Surrogate-model predictions

| compound | theory | remark | work of separation [J/m²] |
|---|---|---|---|
| P4/nmm CuMnAs(001) on Fm-3m LaS(100) | ML-r²SCAN+rVV10 | - | 1.67 |
| MgBe2N2 (0001) grown on indium(I) iodide (010) | ML-r²SCAN+rVV10 | - | 0.3 |
| P-3m1 Cs2PtC2(10-10) on P-3m1 Ba5Nb4O15(0001) | ML-r²SCAN+rVV10 | - | 0.52 |
| nickel monoaluminide (110) bonded to nickel germanide (111) | ML-r²SCAN+rVV10 | this method has passed no lab check, and failed one on pairs that react | 2.62 |
| cobalt aluminide (110) grown on Ru5Si3 (100) | ML-r²SCAN+rVV10 | - | 4.16 |
| niobium triselenide (001) grown on pentaniobium trisilicide (100) | ML-r²SCAN+rVV10 | - | 2.68 |
| potassium telluride (110) grown on yttrium scandate (001) | ML-r²SCAN+rVV10 | - | 0.88 |
| strontium disulfide (112) grown on lithium fluoride (100) | ML-r²SCAN+rVV10 | - | 0.47 |
| Pm-3m LaSn3(100) on Im-3m Li(110) | ML-r²SCAN+rVV10 | - | 1.55 |
| P4/mmm FePt(001) on Pm-3m HfRu(110) | ML-r²SCAN+rVV10 | - | 4.87 |
| gold (111) grown on nickel antimonide (10-11) | ML-r²SCAN+rVV10 | - | 2.23 |
| iridium oxide (110) grown on lithium fluoride (100) | ML-r²SCAN+rVV10 | this method failed a lab check: work of separation | 1.04 |
| niobium monoxide (100) grown on SmRh (111) | ML-r²SCAN+rVV10 | - | 3.54 |
| TiRe (110) grown on copper indium diselenide (101) | ML-r²SCAN+rVV10 | this method failed a lab check: work of separation | 2.81 |
| potassium hexachlorostannate (110) grown on strontium pyroniobate (010) | ML-r²SCAN+rVV10 | - | 0.22 |
| zirconium (10-10) grown on platinum (111) | ML-r²SCAN+rVV10 | - | 5.73 |
| Ir2Si (001) grown on niobium diboride (0001) | ML-r²SCAN+rVV10 | - | 5.42 |
| P63/mmc PdTe(10-10) on P63/mmc Ti3Al(20-21) | ML-r²SCAN+rVV10 | - | 2.77 |
| CuPd (110) bonded to niobium pentoxide (100) | ML-r²SCAN+rVV10 | this method failed a lab check: a work of adhesion's change between two substrates | 1.08 |
| RbSmS2 (0001) grown on cadmium diarsenide (100) | ML-r²SCAN+rVV10 | - | 0.66 |
| V3Ge (110) grown on tantalum (110) | ML-r²SCAN+rVV10 | - | 5.2 |
| Mo(110) on TaN(10−11) (ε-TaN structure) | ML-r²SCAN+rVV10 | this method has passed no lab check, and failed one on pairs that react | 4.12 |
| rhodium (001) bonded to zirconium disilicide (001) | ML-r²SCAN+rVV10 | this method has passed no lab check, and failed one on pairs that react | 4.83 |
| PbTi3O7 (100) grown on iron monosilicide (110) | ML-r²SCAN+rVV10 | - | 1.12 |